Approximate values from a learned model (not calculations).

Calculations on HgCd2ZnTe4 (P-1, #2) (temperature: 300) with ML-r2SCAN+rVV10 yield a direction-averaged phonon thermal conductivity of the isotopically pure crystal at 300 K from the Boltzmann transport equation with r2SCAN of 1.13 W/(m·K).
Calculations on Ca5(O2)(PO4)3 (P63/m, #176) (temperature: 300 K) with ML-DFT (r2SCAN) yield a lattice thermal conductivity κl in the absence of isotopic disorder of 1.53 W/(m·K).
Calculations on Mg5SnS6 (C2/m) (at 300 K) with ML-DFT (r2SCAN) yield a lattice thermal conductivity κl in the absence of isotopic disorder of 3.00 W/(m·K).
Calculations on ZnBeS2 (I-42d, #122) (temperature: 300) with ML-r2SCAN+rVV10 yield a direction-averaged phonon thermal conductivity of the isotopically pure crystal at 300 K from the Boltzmann transport equation with r2SCAN of 23.1 W/(m·K).
Calculations on CuCdSi3As5 (P-1, #2) (temperature: 300 K) with ML-r2SCAN+rVV10 yield a lattice thermal conductivity κl in the absence of isotopic disorder of 5.5 W/(m·K).
Calculations on PbS2 (lead(IV) sulfide) (P63mc, #186) with ML-r2SCAN+rVV10 yield a direction-averaged phonon thermal conductivity of the isotopically pure crystal at 300 K from the Boltzmann transport equation with r2SCAN of 4.1 W/(m·K).
With ML-r2SCAN+U, we obtain for SrCrF5 (P212121, #19) (temperature: 300 K) a lattice thermal conductivity κl in the absence of isotopic disorder of 1.22 W/(m·K).
Calculations on K2PbAl2O6 (C2/m, #12) with ML-DFT (r2SCAN) yield a direction-averaged phonon thermal conductivity of the isotopically pure crystal at 300 K from the Boltzmann transport equation with r2SCAN of 6.3 W/(m·K).